Surrogate-model predictions

Within ML-r²SCAN+rVV10, Fm-3m KCl(100) on Pnma TcP3(100) is found to have an ideal work of separation of 0.27 J m-2.
a film of SrPd$_2$(111) (Fd-3m) on RhF$_3$(01-12) (R-3c) was studied in ML-r²SCAN+rVV10 (remark: this method failed a lab check: work of separation), where its ideal work of separation equals 2.66 J m-2.
Within ML-r²SCAN+rVV10, a film of Nb$_3$Au(110) (Pm-3n) on Sn(101) (I4$_1$/amd) is found to have an ideal work of separation of 3.15 J m-2.
Within ML-r²SCAN+rVV10, Pm-3m ZrRu(100) on Pc Ag2ZnSiS4(010) (remark: this method failed a lab check: work of separation) is found to have an ideal work of separation of 2.27 J m-2.
a film of Na(110) (Im-3m) on RhSi(110) (P2$_1$3) was studied in ML-r²SCAN+rVV10, where its ideal work of separation equals 1.56 J m-2.
Within ML-r²SCAN+rVV10, a film of Sr$_3$P$_4$(110) (Fdd2) on LiF(100) (Fm-3m) is found to have an ideal work of separation of 0.42 J m-2.
Within ML-r²SCAN+rVV10, Pm-3m MgAu(100) on Pmmn Ag3Sn(001) is found to have an ideal work of separation of 1.81 J m-2.
Within ML-r²SCAN+rVV10, a film of HoTl(110) (Pm-3m) on LaSn$_3$(110) (Pm-3m) is found to have an ideal work of separation of 1.8 J m-2.
a film of Ta$_2$O$_5$(100) (C2/c) on ZrSe$_2$(0001) (P-3m1) was studied in ML-r²SCAN+rVV10, where its ideal work of separation equals 0.28 J m-2.
a film of TaN(11-20) (P-6m2) on CoPt(101) (P4/mmm) was studied in ML-r²SCAN+rVV10, where its ideal work of separation equals 3.3 J m-2.
Within ML-r²SCAN+rVV10, a film of ZnSe$_2$(110) (Pa-3) on CdSnAs$_2$(110) (I-42d) is found to have an ideal work of separation of 0.74 J m-2.
Within ML-r²SCAN+rVV10, a film of RbBr(100) (Fm-3m) on BAs(100) (F-43m) is found to have an ideal work of separation of 0.4 J m-2.
a film of Fe$_4$N(111) (Pm-3m) on Te$_2$O$_5$(10-1) (P2$_1$) was studied in ML-r²SCAN+rVV10 (remark: this method failed a lab check: work of separation), where its ideal work of separation equals 4.04 J m-2.
Pm-3m LuPd(100) on Fm-3m Rb2PtCl6(100) was studied in ML-r²SCAN+rVV10 (remark: this method failed a lab check: work of separation), where its ideal work of separation equals 1.93 J m-2.
a film of TiO$_2$(101) (I4$_1$/amd) on TiNiSn(110) (F-43m) was studied in ML-r²SCAN+rVV10, where its ideal work of separation equals 1.67 J m-2.
a film of Pd$_3$B(010) (Pnma) on RhF$_3$(01-12) (R-3c) was studied in ML-r²SCAN+rVV10 (remark: this method failed a lab check: work of separation), where its ideal work of separation equals 1.79 J m-2.
Within ML-r²SCAN+rVV10, C2/m Ga2O3(100) on P-31m BaSb2O6(11-20) is found to have an ideal work of separation of 1.48 J m-2.
a film of FeAl$_3$Si$_2$(001) (Pbcn) on WB(001) (I4$_1$/amd) was studied in ML-r²SCAN+rVV10, where its ideal work of separation equals 3.2 J m-2.
a film of SrMg(100) (Pm-3m) on VH$_2$(111) (Fm-3m) was studied in ML-r²SCAN+rVV10, where its ideal work of separation equals 1.29 J m-2.
Within ML-r²SCAN+rVV10, a film of PaAs$_2$(001) (P4/nmm) on PbTiO$_3$(100) (Pm-3m) (remark: this method failed a lab check: work of separation) is found to have an ideal work of separation of 1.28 J m-2.
Within ML-r²SCAN+rVV10, a film of K(100) (Im-3m) on Pd$_4$S(001) (P-42$_1$c) is found to have an ideal work of separation of 1.67 J m-2.
Within ML-r²SCAN+rVV10, a film of NiSb$_2$(010) (Pnnm) on YRh$_2$(110) (Fd-3m) is found to have an ideal work of separation of 2.67 J m-2.
Within ML-r²SCAN+rVV10, a film of Sn(101) (I4$_1$/amd) on PrB$_6$(111) (Pm-3m) is found to have an ideal work of separation of 0.99 J m-2.
a film of LiPd(10-11) (P-6m2) on PdTe(0001) (P6$_3$/mmc) was studied in ML-r²SCAN+rVV10, where its ideal work of separation equals 2.29 J m-2.
Within ML-r²SCAN+rVV10, P-6m2 LiPd(10-10) on Cmcm CaTi2O4(021) is found to have an ideal work of separation of 3.11 J m-2.
a film of MgSb$_2$O$_6$(100) (P4$_2$/mnm) on RbF(100) (Fm-3m) was studied in ML-r²SCAN+rVV10, where its ideal work of separation equals 0.28 J m-2.
Within ML-r²SCAN+rVV10, a film of SrHg(111) (Pm-3m) on V$_2$AlC(0001) (P6$_3$/mmc) is found to have an ideal work of separation of 2.37 J m-2.
Within ML-r²SCAN+rVV10, a film of TaAs$_2$(20-1) (C2/m) on GdNbO$_4$(010) (C2/c) (remark: this method failed a lab check: work of separation) is found to have an ideal work of separation of 0.57 J m-2.
Within ML-r²SCAN+rVV10, a film of AlInP$_2$(001) (P-4m2) [zincblende (100)] on ZnGeAs$_2$(100) (I-42d) is found to have an ideal work of separation of 2.37 J m-2.
a film of MgAg(100) (Pm-3m) on YSi(111) (Cmcm) was studied in ML-r²SCAN+rVV10, where its ideal work of separation equals 1.73 J m-2.
a film of TiN(100) (Fm-3m) on Ar(100) (Fm-3m) was studied in ML-r²SCAN+rVV10 (remark: this method failed a lab check: work of separation), where its ideal work of separation equals 0.16 J m-2.
a film of Ru(0001) (P6$_3$/mmc) on La$_3$TaO$_7$(110) (Cmcm) was studied in ML-r²SCAN+rVV10 (remark: this method failed a lab check: work of separation), where its ideal work of separation equals 1.12 J m-2.